# Values estimated by a neural network for real and hypothetical materials (not first-principles results)

## orthorhombic Zn8AlMn14Y7 (Pccm, no. 49), Zn–Mn antisite pair, charge: 0
ML-DFT (r2SCAN) results
antisite pair formation energy (nearby sites): 0.00 eV

## RbAg2PSe3S (Cm), S and P on each other's sites, charge: 0
ML-DFT (r2SCAN) results
antisite pair formation energy (nearby sites): 3.07 eV

## TiAl3Fe6Ge3 (P6/mmm), Fe and Ti on each other's sites, charge: 0
ML-DFT (r2SCAN) results
antisite pair formation energy (nearby sites): 1.40 eV

## cubic PtSnCoLa3 (Fm-3m, no. 225), Sn–Pt antisite pair, charge: 0
ML-DFT (r2SCAN) results
antisite pair formation energy (nearby sites): 0.87 eV

## trigonal Ti3MgS6 (P-3m1, no. 164), Mg–Ti antisite pair, charge: 0
ML-DFT (r2SCAN) results
antisite pair formation energy (nearby sites): 0.26 eV

## orthorhombic SnRu2 (Cmcm, no. 63), Ru–Sn antisite pair, charge: 0
ML-DFT (r2SCAN) results
antisite pair formation energy (nearby sites): 1.06 eV

## rhombohedral TaHfCuTe5 (R3m, no. 160), Cu–Ta antisite pair, charge: 0
ML-r2SCAN+rVV10 results
antisite pair formation energy (nearby sites): 1.76 eV

## ScVO4 (P2/c), Sc and V on each other's sites, charge: 0
ML-DFT (r2SCAN) results
antisite pair formation energy (nearby sites): 1.44 eV